To the reader: each result here is what a machine-learned model estimates the named functional would give, not a calculation or measurement. Some random noise has been added.

Method: ML-estimated HSE06; property: defect binding energy (pair and separate parts all uncharged, positive means bound); structure: litharge-type SnO containing the Sc interstitial and Sb substituting for O as nearest neighbours; value: 0.1 eV.
The ML-estimated HSE06 number for the neutral complex binding energy of the nearest-neighbour configuration of interstitial Sc and Co at an interstitial site in silicon is 1.3 eV.
If ML-estimated HSE06 is used for S on the Si sublattice and Cu on a host lattice site on neighbouring sites in Si, the resulting binding energy (energy released when two neutral defects form a neutral pair) is 2.3 eV.
Method: ML-estimated r2SCAN; property: interfacial dopant segregation energy; structure: an interface between amorphous Y0.8Al0.2O1.5 and Si(001) containing As on the Si sublattice (remark: an idealized interface; a learned potential made the glass); value: -0.2 eV.
Checked the ML-estimated r2SCAN+rVV10 work of separation (relaxed, with the impurity staying on whichever surface gives the lower energy) for Ag(111) deposited over N at 3.9 atoms per nm² on TiSi2(111) (C49 structure) (remark: this method has passed no lab check, and failed one on pairs that react) and got 1.8 J/m2.
If ML-estimated HSE06 is used for the nearest-neighbour configuration of a substitutional Br atom and a single Cl interstitial in Si, the resulting binding energy (drop in energy from two distant neutral defects to one neutral pair) is 2.62 eV.
At the ML-estimated HSE06 level, the neutral-pair binding energy for a pair of adjacent defects in silicon comprising an extra Li atom between lattice sites and substitutional H is 1.7 eV.
